Estimated by a model fitted to DFT

{"formula": "monoclinic ZrO2", "case": "complex of substitutional C on the O sublattice and a Cl_i interstitial", "xc": "surrogate HSE06", "remark": "shallow levels aren't counted", "energy of the +6/+5 transition above the valence band top [eV]": 1.77}
{"formula": "cubic CaF2", "case": "single S atom replacing F in the first coordination shell of the Ca vacancy", "xc": "ML-estimated HSE06", "energy lowering upon pairing, S_F(+3) + v_Ca(+1) → S_F–v_Ca(+4) [eV]": 5}
{"formula": "crystalline InGaZnO4, with Ga and Zn ordered in rows", "case": "complex of Ba substituting for Ga and S on the O site", "xc": "estimated HSE06", "complex binding energy, Ba_Ga(0) + S_O(+4) → Ba_Ga–S_O(+4) [eV]": 2.28}
{"formula": "α-quartz SiO2", "sg": "P3221", "case": "B at a site normally held by Si and a single Cu interstitial side by side", "xc": "surrogate HSE06", "remark": "shallow levels aren't counted", "transition level above valence band (+1/0) [eV]": 2.74}